Estimated by a model fitted to DFT

TiAl(101) on a Ti-ended TiB2(0001) substrate was studied in surrogate r²SCAN+rVV10 (remark: this method has passed no lab check, and failed one on pairs that react), where its work of separation equals 4.2 J/m².

P21/m NbSe3(10-1) on Fm-3m HfO2(110) was studied in surrogate r²SCAN+rVV10 (remark: this method failed a lab check: work of separation), where its work of separation equals 0.4 J/m².

a cubic perovskite RbGeI3(100)/layered hexagonal MgMoN2(10-12) junction was studied in surrogate r²SCAN+rVV10, where its work of separation equals 0.7 J/m².

Within surrogate r²SCAN+rVV10, Pb(001) on MoB2(01−12) (rhombohedral MoB2 structure) (remark: this method has passed no lab check, and failed one on pairs that react) is found to have a work of separation of 1.9 J/m².

Within surrogate r²SCAN+rVV10, a body-centered cubic Nb(110)/hexagonal YB2(10-11) junction is found to have a work of separation of 3.5 J/m².

Within surrogate r²SCAN+rVV10, a cubic Cu3Au(100)/rhombohedral CaCN2(01-12) junction (remark: this method failed a lab check: work of separation) is found to have a work of separation of 0.9 J/m².

Pm-3m TiIr3(110) on Fm-3m Mg2Si(111) was studied in surrogate r²SCAN+rVV10 (remark: this method failed a lab check: work of separation), where its work of separation equals 3.8 J/m².

a hexagonal Zr(0001)/CsCl-type VTc(111) junction was studied in surrogate r²SCAN+rVV10, where its work of separation equals 4.7 J/m².

Pm-3m TiRe(110) on I4/mcm Mo5Ge3(110) was studied in surrogate r²SCAN+rVV10, where its work of separation equals 4.9 J/m².

a tetragonal HfSiS(001)/β-Co(111) junction was studied in surrogate r²SCAN+rVV10, where its work of separation equals 1.9 J/m².

Within surrogate r²SCAN+rVV10, Pm-3n V3Ge(110) on F-43m InSb(100) (remark: this method failed a lab check: work of separation) is found to have a work of separation of 3 J/m².

Within surrogate r²SCAN+rVV10, a tetragonal PdHg(111)/tetragonal Sr2TiO4(001) junction (remark: this method failed a lab check: work of separation) is found to have a work of separation of 1 J/m².